NaTlO$_{2}$ [R$\bar{3}$m], neutral O vacancy ($\mathrm{V_{O}}$), O-rich growth conditions
functional: ML-r²SCAN+rVV10
formation energy E$_{f}$: 2.44 eV

amorphous La$_{0.37}$Hf$_{0.36}$Ba$_{0.27}$O$_{x}$N$_{y}$ (N/(N+O) = 0.14)
functional: ML-r²SCAN
remark: a learned potential made the glass
static relative permittivity ε$_{r}$: 19.4

Cr$_{2}$MnZnN [P4/mmm], (212) surface plane
functional: ML-r²SCAN
vacuum work function: 4.03 eV

Fr$_{12}$Pd$_{2}$Se$_{3}$Cl$_{10}$ [Cmcm]
functional: ML-r²SCAN+rVV10
estimated VBM–CBM gap: 1.14 eV

GdSn$_{3}$V$_{7}$WO$_{28}$ [P1], T = 300 K
functional: ML-r²SCAN
lattice thermal conductivity κ$_{l}$ in the absence of isotopic disorder: 1.44 W m-1 K-1

Sn(AsO4)(OH) [P-1]
functional: ML-r²SCAN
shear modulus μ: 38.3 GPa

Al$_{4}$Ge$_{3}$TeAs$_{2}$Se$_{5}$ [P3m1]
functional: ML-r²SCAN+rVV10
remark: without LO-TO splitting
highest Γ-point phonon frequency: 444 cm^-1

monolayer MoS2 on NbSe2
functional: ML-r²SCAN+rVV10
W$_{ad}$ (unrelaxed): 0.30 J/m^2